# Values estimated by a neural network for real and hypothetical materials (not calculations)

According to an ML model of the study of a defect (r2SCAN, against HSE06's band edges), interstitial Na in SrAl2O4 [P63] (remark: further charges may be stable) has a defect's formation energy in mid-gap, under the growth that favours it of -1.08 eV. At the ML-r2SCAN+rVV10 with HSE06 band edges level, N_Se in SrCaSe₂ [P4/nmm] (in the growth that favours it most) (remark: further charges may be stable) shows a formation energy with Fermi level in mid gap of 1.76 eV. According to an ML model of the study of a defect (r2SCAN+rVV10, against HSE06's band edges), C_Sb in Sb₄Se₃S₃ [Pmc2₁] (remark: further charges may be stable) has a defect's formation energy in mid-gap, under the growth that favours it of 2.49 eV. At the ML-r2SCAN with HSE06 band edges level, N_O in Sr₂Fe₂O₂Se₃ [C2/m] (in the growth that favours it most) (remark: further charges may be stable) shows a formation energy with Fermi level in mid gap of 2.47 eV. At the ML-r2SCAN with HSE06 band edges level, Ce_Ga in Cu₂Ga₂Se₃S [C2] (in the growth that favours it most) (remark: further charges may be stable) shows a formation energy with Fermi level in mid gap of 1.97 eV. According to an ML model of the study of a defect (r2SCAN, against HSE06's band edges, with one trapped carrier's self-interaction removed), W_Ta in LiTaO₃ [R3c] (remark: further charges may be stable) has a defect's formation energy in mid-gap, under the growth that favours it of -0.71 eV. According to ML-r2SCAN with HSE06 band edges, N on O's site in NdOCl [P4/nmm] (in the growth that favours it most) (remark: further charges may be stable) has a formation energy with Fermi level in mid gap of 0.93 eV. According to ML-r2SCAN+rVV10 with HSE06 band edges, Vac_Mg in Cu₂MgGeTe₃S [Cm] (in the growth that favours it most) (remark: further charges may be stable) has a formation energy with Fermi level in mid gap of 0.64 eV. At the ML-r2SCAN+rVV10 with HSE06 band edges level, P_Se in Lu₂Se₂S [R3̄m] (in the growth that favours it most) (remark: further charges may be stable) shows a formation energy with Fermi level in mid gap of 1.15 eV. According to an ML model of the study of a defect (r2SCAN, against HSE06's band edges), Vac_O in YNbO₄ [P2₁/c] (remark: further charges may be stable) has a defect's formation energy in mid-gap, under the growth that favours it of -1.20 eV. According to ML-r2SCAN with HSE06 band edges, Mg_Li in NaLi₃SiO₄ [I4₁/a] (in the growth that favours it most) (remark: further charges may be stable) has a formation energy with Fermi level in mid gap of -0.31 eV. At the ML-r2SCAN with HSE06 band edges level, Hᵢ in GaAlP₂ [R3m] (in the growth that favours it most) (remark: further charges may be stable) shows a formation energy with Fermi level in mid gap of 2.12 eV. According to ML-r2SCAN with HSE06 band edges, Tb_Al in AlAs [F4̄3m] (in the growth that favours it most) (remark: further charges may be stable) has a formation energy with Fermi level in mid gap of 2.11 eV. At the ML-r2SCAN+rVV10 with HSE06 band edges level, P_S in RbDyS₂ [R3̄m] (in the growth that favours it most) (remark: further charges may be stable) shows a formation energy with Fermi level in mid gap of 1.38 eV. According to ML-r2SCAN with HSE06 band edges, Mg_Al in Cu₂Al₂Se₃S [C2] (in the growth that favours it most) (remark: further charges may be stable) has a formation energy with Fermi level in mid gap of 0.00 eV. According to an ML model of the study of a defect (r2SCAN, against HSE06's band edges), Nᵢ in Sr₃CaO₄ [Pm3̄m] (remark: further charges may be stable) has a defect's formation energy in mid-gap, under the growth that favours it of 4.21 eV. According to ML-r2SCAN with HSE06 band edges, Br on Se's site in OsAsSe [P-1] (in the growth that favours it most) (remark: further charges may be stable) has a formation energy with Fermi level in mid gap of 1.90 eV. At the ML model of the study of a defect (r2SCAN, against HSE06's band edges) level, Fe_Zr in Zr₂ON₂ [C2/m] (remark: further charges may be stable) shows a defect's formation energy in mid-gap, under the growth that favours it of 3.05 eV. According to ML-r2SCAN with HSE06 band edges, Ga_Pt in PtF₄ [Fdd2] (in the growth that favours it most) (remark: further charges may be stable) has a formation energy with Fermi level in mid gap of 0.90 eV. According to ML-r2SCAN+rVV10 with HSE06 band edges, Vac_S in W₂SeS₃ [P6̄m2] (in the growth that favours it most) (remark: further charges may be stable) has a formation energy with Fermi level in mid gap of 2.12 eV. According to ML-r2SCAN+rVV10 with HSE06 band edges, C_Se in YBi₃Se₆ [P2₁/m] (in the growth that favours it most) (remark: further charges may be stable) has a formation energy with Fermi level in mid gap of 3.62 eV. At the ML-r2SCAN with HSE06 band edges level, Va_O in Sr₂AlV₃O₁₁ [P1̄] (in the growth that favours it most) (remark: further charges may be stable) shows a formation energy with Fermi level in mid gap of 0.40 eV. According to ML-r2SCAN with HSE06 band edges, Li_Ca in CaWO₄ [P2₁/c] (in the growth that favours it most) (remark: further charges may be stable) has a formation energy with Fermi level in mid gap of 0.82 eV. At the ML-r2SCAN+rVV10 with HSE06 band edges level, Ge_Se in Zr₂Se₅ [P2₁/m] (in the growth that favours it most) (remark: further charges may be stable) shows a formation energy with Fermi level in mid gap of 1.79 eV.